ML-r²SCAN+rVV10 predicts that triclinic La<sub>9</sub>H<sub>8</sub>BrNO<sub>2</sub> in P-1, no. 2 has an elastic modulus of 77 GPa. ML-r²SCAN+rVV10 predicts that I4/m Zr5Te4(100) on I4/mmm Bi2O2Se(103) has a shortest interfacial contact distance of 1.98 Å. ML-r2SCAN meta-GGA gives orthorhombic Ta<sub>8</sub>Hf<sub>2</sub>Ru in Pbcn, no. 60 an interband ε<sub>2</sub> at 5 eV of 13.0. ML-r2SCAN meta-GGA gives trigonal Ba<sub>2</sub>MgZn<sub>6</sub> in P-3m1, no. 164 an atomization energy per atom of 1.74 eV/atom. ML-r²SCAN+rVV10 with HSE06 band edges gives N replacing O (NO) in orthorhombic Au<sub>2</sub>O(SeO<sub>3</sub>)<sub>2</sub> in Pba2, no. 32 (remark: further charges may be stable) a charge-state transition level (0/+) under the CBM of 2.49 eV. ML-r2SCAN meta-GGA predicts that Cu2MgSnSe4 in I-42m has an estimated change in the smallest direct energy gap per unit volumetric strain of -2.77 eV. ML-r²SCAN+rVV10 predicts that C16H22N2Mg5 in P1 has a spacing of the two lowest CBs of 0.29 eV. ML-HSE06 hybrid DFT predicts that orthorhombic Cs<sub>2</sub>TiF<sub>5</sub>(101) in Pmmm, no. 47 (from the bulk band edges) has a CBM depth below vacuum of 0.52 eV. ML-r2SCAN meta-GGA predicts that Zr2Zn15Sc2 in C2/m has a light transmittance τ<sub>v</sub> of a 10 nm layer of 22.7 %. ML-r2SCAN meta-GGA predicts that trigonal RbGaPH in P3m1, no. 156 (300 K) has a phonon thermal conductivity of 4.5 W m⁻¹ K⁻¹. ML-r²SCAN+rVV10 predicts that amorphous Hf<sub>0.48</sub>Ti<sub>0.24</sub>Te<sub>0.15</sub>La<sub>0.13</sub>O<sub>1.935</sub> (remark: a learned potential made the glass) has an average coordination number of the cations of 5.97. ML-r2SCAN meta-GGA gives monoclinic BaLa<sub>2</sub>Cr<sub>3</sub>N<sub>6</sub> in C2, no. 5 an average volume per atom of 14.7 Å3/atom. ML-r²SCAN+rVV10 predicts that Zn(0001) on polar orthorhombic hafnia-type HfO<sub>2</sub>(210) has an interfacial separation of 2.16 Å. ML-DD-RSH-CAM predicts that H in an interstitial position (H<sub>i</sub>) in monoclinic Y<sub>2</sub>Ti<sub>2</sub>Te<sub>7</sub> in C2/m, no. 12 (remark: further charges may be stable) has a charge-state transition level (0/+) under the CBM of 0.47 eV. ML-r²SCAN+U and HSE06 predicts that triclinic La<sub>4</sub>RhGa<sub>3</sub>O<sub>12</sub> in P-1, no. 2 has an ionic dielectric constant of 19.8. ML-r2SCAN meta-GGA predicts that BaIrGe3 in Pmma (remark: probably metallic, and in good metals electrons carry most of the heat) has a minimum phonon thermal conductivity of 0.581 W m⁻¹ K⁻¹. ML-r²SCAN + SOC gives monoclinic NaTl<sub>3</sub>Ce<sub>2</sub>S<sub>6</sub> in C2/m, no. 12 a r2SCAN band gap with spin-orbit coupling of 0.69 eV. ML-r2SCAN meta-GGA gives tetragonal Hf<sub>6</sub>AlN in P4/mcc, no. 124 an interband ε<sub>2</sub> at 1 eV of 37.9. ML-r2SCAN meta-GGA predicts that hexagonal AgAu<sub>6</sub>Zn<sub>2</sub> in P-62m, no. 189 has a longitudinal sound velocity v<sub>L</sub> of 3.21 km/s. ML-r²SCAN+rVV10 gives cubic HfP in Fm-3m, no. 225 an interband ε<sub>2</sub> at 0.75 eV of 12.9. ML-r2SCAN meta-GGA gives tetragonal La<sub>4</sub>YCu<sub>5</sub> in P4/mmm, no. 123 an interband ε<sub>2</sub> at 5 eV of 8.27. ML-r²SCAN+rVV10 shifted to the HSE06 gap predicts that trigonal KMgInCl<sub>6</sub> in P312, no. 149 has a lowest photon energy with direct absorption coefficient α<sub>dir</sub> ≥ 1 μm⁻¹ of 5.44 eV. ML-r2SCAN meta-GGA predicts that LiCa3Ni in P21/m has a resistivity–mean free path product (ρλ) of 22.9 ×10⁻¹⁶ Ω m². ML-r2SCAN meta-GGA gives trigonal NaLaFe(CN)<sub>6</sub> in P-31c, no. 163 a longitudinal sound velocity v<sub>L</sub> of 4.95 km/s.